Calculated results with some random noise added

Crystal, Symmetry, Case, Theory, Remark, Result
monoclinic ZrO2, P21/c, Zr vacancy, approximate HSE06, the host may rearrange around v_Zr(-1); v_Zr can rearrange into a lower defect, transition level below conduction band (-1/-4) 3.62 eV
zinc-blende InP, -, Mg_In-P_In pair, approximate HSE06, -, transition level below conduction band (+1/0) 0.62 eV
c-Si, -, Au substituting for Si, approximate HSE06, at or just beyond a band edge in HSE06, +2/+1 thermodynamic level below the CBM 1.42 eV
monoclinic HfO2, -, Ca on Hf's site next to Lu on Hf's site, approximate HSE06, the host may rearrange around Ca_Hf–Lu_Hf(-1), charge transition level (-1/-3) below the conduction band minimum 4.2 eV
4H-SiC, -, single Sc atom replacing Si immediately neighbouring a single Si vacancy, approximate HSE06, Sc_Si–v_Si(0) can rearrange into a lower defect; the host may rearrange around Sc_Si–v_Si(0); Sc_Si–v_Si(-1) can rearrange into a lower defect; Sc_Si–v_Si can rearrange into a lower defect, 0/-1 level below the conduction band minimum 1.86 eV